Estimates from a network trained on simulations for real and hypothetical materials (not first-principles results):

crystal, method, interface energy [J/m²]
Zr3In on 6H-SiC(000-1), ML-r²SCAN, 0.4
ScSi on ZnO(000-1), ML-r²SCAN, -5.2
TiCu2Al on SiGe(110), ML-r²SCAN, 0.9
interface between LaSi and InAlAs2 (001), ML-r²SCAN, -0.7
interface between V3Ge and BeTe (110), ML-r²SCAN, 1.2
interface between YB12 and ZnO (000-1), ML-r²SCAN, -1.8
Yb3Si5 on AlAs(110), ML-r²SCAN, 0.2
interface between BaGe and ZnS (110), ML-r²SCAN, -1.2
interface between PdCu3 and H-terminated diamond (001), ML-r²SCAN, 1.6
interface between IrO2 and AlGaAs2 (001), ML-r²SCAN, -4.2
interface between V3Ir and AlGaSb2 (001), ML-r²SCAN, 1.2
interface between PdSn and ZnTe (110), ML-r²SCAN, 0.9
Hf2Ga on InAlP2(001), ML-r²SCAN, -0.2
ScCu on InAlAs2(001), ML-r²SCAN, -0.8
interface between Mo2N and AlN (000-1), ML-r²SCAN, 1.7
interface between Rh2Sn and N-terminated diamond (111), ML-r²SCAN, 4.6